Estimates from a network trained on simulations (not simulated directly).

Calculations on Ag₃Sb on β-Ga₂O₃(100) with ML-r2SCAN with HSE06 band edges (remark: this method failed a lab check) yield a hole barrier of 3.54 eV. With ML-DFT (r2SCAN), we obtain for GaCo6Al5 (Cmmm) a vibrational free energy (200 K) of 39.6 meV/atom. Calculations on CsKGa₂Cl₈ (cesium potassium gallium chloride) (R3̄, rhombohedral) with ML-r2SCAN+rVV10 shifted to the HSE06 gap yield a direct absorption at 589 nm of 0.0 per μm. Calculations on La₆Cu₈Si₈Pt₂Au₃ (P4/mmm, tetragonal) with ML-DFT (r2SCAN) yield an interband ε2 (2 eV) of 14.3. Calculations on Rh4Sc3P (Pm) with ML-DFT (r2SCAN) yield a cohesive energy of 5.72 eV/atom. Calculations on Ni₆IrCu₂ intermetallic (C2/m, monoclinic) with ML-DFT (r2SCAN) yield a lowest plasma frequency of 3.85 eV. Calculations on ZnCrGeO₅ (P1̄, triclinic) with ML-r2SCAN+U yield a Poisson ratio of 0.297. With ML-r2SCAN+rVV10, we obtain for Cs2SCl6 (Fm-3m) a longitudinal sound speed of 2.99 km/s. With ML-DFT (r2SCAN), we obtain for PbCaY₂N₄ (lead calcium yttrium nitride) (P4mm, tetragonal) (temperature: 300 K) a median lifetime (heat carriers) of 7.3 ps. Calculations on SrNiGeO₄ (Pnma, orthorhombic) (temperature: 300 K) with ML-r2SCAN+U yield a median speed (heat carriers) of 2.94 km/s. With ML-r2SCAN+rVV10, we obtain for Ba₂BiTmTe₅ (barium bismuth thulium telluride) (Cmc2₁, orthorhombic) a cohesive energy of 4.16 eV/atom. With ML-r2SCAN+U and HSE06, we obtain for Cs₇Ca₂Mo₄PO₁₉ (P1̄, triclinic) a strongest infrared line's intensity of 2959 km/mol. With ML-DFT (r2SCAN), we obtain for Sr2MnSnN5 (Cmc21) an electron Frohlich coupling of 2.02. With ML-r2SCAN+rVV10, we obtain for Sr₃BiAs₃ (strontium bismuth arsenide) (Pnma, orthorhombic) (temperature: 300 K) an isochoric heat capacity of 1.31 MJ/(m³ K). Calculations on Mg₄AuIn₃ intermetallic (Pmm2, orthorhombic) with ML-DFT (r2SCAN) yield a states at Fermi level with spin-orbit coupling of 0.343 per eV per atom. With ML-DFT (r2SCAN), we obtain for Y₃In₁₅Ni₂₉W₁₄ intermetallic (I4/mmm, tetragonal) a lowest plasmon of 15.3 eV.